Estimates for ideal, clean interfaces

tetragonal WB(001)/rutile IrO₂(100) junction by ML-estimated r2SCAN+rVV10 → ideal work of separation 3.13 J m⁻²
cubic SrHg(100)/tetragonal YSi₂(103) junction by ML-estimated r2SCAN+rVV10 → ideal work of separation 1.47 J m⁻²
orthorhombic Cu₃Ge(001)/rhombohedral NiS(11-20) junction by ML-estimated r2SCAN+rVV10 → ideal work of separation 1.61 J m⁻²
AgMg(110) on LiGaO2(010) (β-NaFeO2 structure) by ML-estimated r2SCAN+rVV10 (remark: this method failed a lab check: a work of adhesion's change between two substrates) → ideal work of separation 1.36 J m⁻²
I4/mmm TiAl3(112) on I4/mcm Hf2Si(101) by ML-estimated r2SCAN+rVV10 → ideal work of separation 3.13 J m⁻²
cubic La(111)/rhombohedral ZnGeO₃(0001) junction by ML-estimated r2SCAN+rVV10 (remark: this method failed a lab check: work of separation) → ideal work of separation 2.21 J m⁻²
monoclinic MoO₂(010)/tetragonal NbP(001) junction by ML-estimated r2SCAN+rVV10 → ideal work of separation 3.08 J m⁻²
orthorhombic Rb₂S₃(010)/rock-salt MgO(100) junction by ML-estimated r2SCAN+rVV10 → ideal work of separation 0.4 J m⁻²
C15 NdMg₂(111)/hexagonal Ta₅N₆(0001) junction by ML-estimated r2SCAN+rVV10 → ideal work of separation 2.81 J m⁻²
orthorhombic Sb₂S₃(100)/cubic Cu₃TaS₄(110) junction by ML-estimated r2SCAN+rVV10 → ideal work of separation 0.46 J m⁻²
orthorhombic CoB(001)/TaN(10-11) [P-6m2] junction by ML-estimated r2SCAN+rVV10 → ideal work of separation 4.62 J m⁻²
MAX-phase Ti₂AlN(0001)/β-Ta₂N(0001) junction by ML-estimated r2SCAN+rVV10 → ideal work of separation 6.35 J m⁻²
pyrite-type PdSb₂(100)/cubic CoSi₂(111) junction by ML-estimated r2SCAN+rVV10 → ideal work of separation 1.49 J m⁻²
orthorhombic V₃B₄(110)/fcc Co(100) junction by ML-estimated r2SCAN+rVV10 → ideal work of separation 4.41 J m⁻²
bcc V(100)/rhombohedral MgPdF₆(11-20) junction by ML-estimated r2SCAN+rVV10 (remark: this method failed a lab check: work of separation) → ideal work of separation 5.3 J m⁻²
cubic LaSn₃(100)/orthorhombic Na₃AgO₂(001) junction by ML-estimated r2SCAN+rVV10 (remark: this method failed a lab check: work of separation) → ideal work of separation 0.91 J m⁻²